Estimates, from a fitted model

For each compound: ML-estimated band gap E_g [eV]; ML-estimated formation enthalpy [eV/atom]; ML-estimated volume per atom [Å³]
PbS₀.₅₈Se₀.₄₂ = 0.30, -0.50, 27.2
BaTe₂Cu₂SnSe₂ = 1.2, -0.74, 28.4
tetragonal SmSBr (P4/nmm, no. 129) = 3.1, -2.3, 27.7
Ba₄As₆O₁₉ = 4.7, -2.1, 15.21
indium lead selenide In₅Pb₃Se₁₀ = 1.2, -0.58, 26.9
cerium nickel oxide CeNiO₃ = 2.0, -2.7, 11.68
Sr2H3Br (P-3m1) = 3.1, -1.1, 18.17
rhombohedral sodium dysprosium europium telluride NaDy₀.₀₆Eu₀.₉₄Te₂ (R-3m, no. 166) = 1.1, -1.5, 32.8
Cu₀.₈₈Ag₀.₁In₀.₂Ga₀.₈Te₂ = 1.2, -0.34, 27.7
cubic scandium strontium telluride Sc₂SrTe₄ (Fd-3m, no. 227) = 1.0, -1.6, 30.7
B₂SeO₃F₂ = 4.6, -2.2, 11.78
monoclinic strontium magnesium fluoride Sr₆Mg₇F₂₆ (C2/m, no. 12) = 10.5, -4.0, 13.35
SrAg₂Ge₀.₀₂Sn₀.₉₈Se₄ = 1.3, -0.77, 26.5
Eu0.75Na0.25TbCuSe3 = 1.6, -1.7, 23.5
SrH10N4 = 4.2, -0.39, 9.65
Mn₀.₅₂Zn₀.₄₈SiN₂ = 3.8, -1.0, 10.75